Machine-learning estimates, not calculations

NbRu(101) (P4/mmm) on InAs(100) (F-43m) | ML-predicted r²SCAN+rVV10 (remark: this method failed a lab check: work of separation) | work of separation: 2.66 J/m²
YSi(111) (Cmcm) on Pd4Se(110) (P-42_1c) | ML-predicted r²SCAN+rVV10 | work of separation: 3.65 J/m²
Rb2HgO2(001) (I4/mmm) on NaN3(01-12) (R-3m) | ML-predicted r²SCAN+rVV10 | work of separation: 0.2 J/m²
Na(110) (Im-3m) on OsP2(010) (Pnnm) | ML-predicted r²SCAN+rVV10 (remark: this method failed a lab check: work of separation) | work of separation: 1.41 J/m²
K(110) (Im-3m) on Au(100) (Fm-3m) | ML-predicted r²SCAN+rVV10 | work of separation: 1.34 J/m²
Pm-3m CoAl(110) on P6/mmm YSi2(10-11) | ML-predicted r²SCAN+rVV10 | work of separation: 2.7 J/m²
P42/mnm V8N(110) on Fm-3m Au(110) | ML-predicted r²SCAN+rVV10 | work of separation: 4.51 J/m²
P4/mmm TaRu(101) on Im-3m Ir3Ge7(110) | ML-predicted r²SCAN+rVV10 | work of separation: 3.4 J/m²